# ML estimates for known or invented materials (not simulated directly)

crystal & space group & theory & result \\
\hline
tetragonal Ta₂CAu & P4/mmm & ML-DFT-r2SCAN & volume-specific absorption cross-section σ_abs/V of a small sphere in H₂O (400–700 nm) 15.7 μm²/μm³ \\
hexagonal Fe₄AlSnGe & P6/mmm & ML-DFT-r2SCAN & Fermi-level density of states 0.422 per eV per atom \\